Machine-learning estimates, not calculations

Crystal  Space group  System  Functional  Remark  Result
α-quartz SiO2  -  complex formed by C in an interstitial position and N in an interstitial position  ML-estimated DFT-HSE06  shallow levels aren't counted  (−/3−) transition level above the valence band 7.1 eV
monoclinic ZrO2  P21/c  P on O's site next to interstitial O  ML-DFT-HSE06  -  complex binding energy for (P_O–O_i)^3+ from P_O^3+ + O_i^0 (positive if bound) 4.75 eV
SnO2  P42/mnm  Ta migration by the interstitial mechanism, rutile, charge +2  ML-DFT-HSE06  -  migration barrier 1.44 eV
bixbyite In2O3  Ia-3  B on In's site next to Zr on In's site  ML-predicted DFT-HSE06  -  complex binding energy for (B_In–Zr_In)^+ from B_In^0 + Zr_In^+ (positive if bound) 0.19 eV
m-HfO2  -  complex formed by substitutional Mn on the Hf site and Cu in an interstitial position  ML-predicted DFT-HSE06  -  complex binding energy for Fermi level at the host's own trapped hole's level (positive if bound) -0.67 eV
periclase (MgO)  -  complex formed by substitutional As on the Mg site and substitutional La on the Mg site  estimated DFT-HSE06  -  complex binding energy for (As_Mg–La_Mg)^4+ from As_Mg^3+ + La_Mg^+ (positive if bound) -1 eV
zincblende GaSb  -  interstitial vanadium diffusion, net charge 0  surrogate DFT-r2SCAN  -  migration barrier 0.82 eV
diamond cubic Si  Fd-3m  Ag on Si's site next to interstitial vanadium (V, which isn't a vacancy)  ML-estimated DFT-HSE06  shallow levels aren't counted  donor ionization energy (+/0) 0.84 eV
ZrSiO4  I41/amd, tetragonal  complex formed by substitutional F on the O site and substitutional Ti on the Si site  ML-DFT-HSE06  -  complex binding energy for (F_O–Ti_Si)^0 from F_O^+ + Ti_Si^- (positive if bound) 1.02 eV
zinc-blende ZnS  F-43m  C on Zn's site next to Mg on Zn's site  ML-predicted DFT-HSE06  -  complex binding energy for (C_Zn–Mg_Zn)^2+ from C_Zn^2+ + Mg_Zn^0 (positive if bound) 0.19 eV
zincblende InP  F-43m, cubic  complex formed by substitutional F on the P site and Mn in an interstitial position  ML-predicted DFT-HSE06  shallow levels aren't counted  (3+/2+) triple donor level above the valence band 0.23 eV
α-Al2O3  -  complex formed by Cu in an interstitial position and N in an interstitial position  ML-predicted DFT-HSE06  shallow levels aren't counted  (3+/2+) triple donor level above the valence band 1.68 eV
fluorite CaF2  -  complex formed by substitutional Re on the Ca site and substitutional Si on the F site  ML-DFT-HSE06  shallow levels aren't counted  (2+/+) double donor level above the valence band 4.18 eV
C  Fd-3m, cubic  complex formed by substitutional Ga and substitutional Pd  ML-predicted DFT-HSE06  -  complex binding energy for (Ga_C–Pd_C)^+ from Ga_C^0 + Pd_C^+ (positive if bound) 3.82 eV
β-Ga2O3  C2/m, monoclinic  complex formed by substitutional C on the Ga site and substitutional Ti on the Ga site  surrogate DFT-HSE06  -  complex binding energy for neutral pair from neutral constituents (positive if bound) 0.31 eV
zincblende GaAs  -  complex formed by substitutional Al on the Ga site and substitutional Si on the Ga site  estimated DFT-HSE06  -  complex binding energy for (Al_Ga–Si_Ga)^+ from Al_Ga^0 + Si_Ga^+ (positive if bound) -0.02 eV